Note: every value here is a machine-learned estimate of the named method's result; none was calculated or measured. Some random noise has been added.

We report the surrogate r2SCAN+rVV10 separation energy per unit area (after relaxation, impurity kept on the side that minimizes the energy) for a layer of Ta(110) on a substrate of Mn5Si3-type Ti5Si3(10-10) with N at a dose of 6.6e14 cm^-2 sandwiched between them (remark: this method has passed no lab check, and failed one on pairs that react) as about 3.97 J/m2.
If surrogate r2SCAN is used for the interface between Pt(001) and ZnO(10-10) (wurtzite structure) containing a sheet density of 9.5e14 F atoms per cm² (remark: not checked against measurements), the resulting film-substrate work of separation (including relaxation, with the impurity remaining on the surface where it is more stable) is 0.60 J/m2.
The surrogate r2SCAN+rVV10 result for the separation energy per unit area (after relaxation, impurity kept on the side that minimizes the energy) of a layer of Sn(100) on a substrate of δ-MoN-type MoN(0001) with Mn at an areal density of 7.0 nm^-2 sandwiched between them (remark: this method has passed no lab check, and failed one on pairs that react) is 2.32 J/m2.
Q: What is the surrogate r2SCAN relaxed work of separation (cost per unit area of detaching the film, with the impurity on the more favourable face) for Cr(110)/MnP-type NiGe(210) with N at 12.0 atoms per nm² between film and substrate (remark: not checked against measurements)? A: about 1.2 J/m².
The surrogate r2SCAN+rVV10 value of the relaxed work of separation (cost per unit area of detaching the film, with the impurity on the more favourable face) for Ru(0001) on B-ended aluminium diboride-type ZrB2(0001) with O at a dose of 1.4e15 cm^-2 where the two meet (remark: this method has passed no lab check, and failed one on pairs that react) is about 0.99 J/m2.
Modelling the Co(0001)-on-ζ-Fe2N-type Mo2C(101) interface carrying 14.2 atoms/nm² of B (remark: this method has passed no lab check, and failed one on pairs that react) with surrogate r2SCAN+rVV10, one finds that the relaxed interfacial work of separation is 3.95 J/m2.
Surrogate r2SCAN puts the interfacial work of separation for Ni(111) bonded to SrMoO4(001) (scheelite structure) with 9.5 atoms/nm² of F in between (remark: not checked against measurements) at 0.18 J/m2.
Result for the Bi(0001)-on-Mo-ended rhombohedral MoB2-type MoB2(0001) interface carrying 11.2 atoms/nm² of F (remark: not checked against measurements), surrogate r2SCAN level, work of separation: 0.04 J/m².
Based on surrogate r2SCAN, the impurity-modified work of separation for the Au(001)/rutile-type ZnF2(110) stack with 0.42 ML of B between the layers (remark: not checked against measurements) is estimated at 0.28 J/m².
Modelling a layer of Al3Sc(111) on a substrate of 4H-type SiC(11-20) with 9.3 atoms of N per square nanometre sandwiched between them (remark: not checked against measurements) with surrogate r2SCAN, one finds that the separation energy per unit area (after relaxation, impurity kept on the side that minimizes the energy) is about 2.1 J/m2.
When the K(110)/Ti-ended Ti2AlN(0001) (211 MAX structure) boundary decorated with 1/2 ML of B (remark: this method has passed no lab check, and failed one on pairs that react) is treated with surrogate r2SCAN+rVV10, the work of separation (relaxed separated slabs minus the joined interface, per unit area, with the impurity on its preferred side) is 1.2 J/m².
Surrogate r2SCAN relaxed adhesion energy (work per area to split the interface, minimized over which surface keeps the impurity) for W(110) bonded to rhombohedral trifluoride-type AlF3(01-12) with an amount of H equivalent to 0.80 ML in between (remark: not checked against measurements): 0.3 J/m².
Estimated interfacial work of separation (both surfaces relaxed, impurity retained by the one that binds it more strongly) for PtCoO2(01-12) (delafossite structure) covered first with S impurities at 4.3e14 cm⁻² and then with Ni(111) (remark: not checked against measurements) (surrogate r2SCAN): 0.8 J/m2.
Based on surrogate r2SCAN, the relaxed adhesion energy (work per area to split the interface, minimized over which surface keeps the impurity) for the Sn(100)-on-C49-type TiSi2(001) interface carrying 0.50 ML of Cl (remark: not checked against measurements) is estimated at 0.48 J/m².
The predicted relaxed work of separation (cost per unit area of detaching the film, with the impurity on the more favourable face) for the Ru(0001)/X1 oxyorthosilicate-type La2SiO5(-101) interface with 6.9e14 Al atoms per square centimetre (remark: not checked against measurements), using surrogate r2SCAN, is 1.0 J/m2.
The relaxed work of separation (impurity left on the energetically preferred surface) for the Au(001)-on-Nb2C(01-12) (anti-CdI2 structure) interface carrying 0.36 ML of O (remark: this method has passed no lab check, and failed one on pairs that react), according to surrogate r2SCAN+rVV10, is 1.78 J/m².
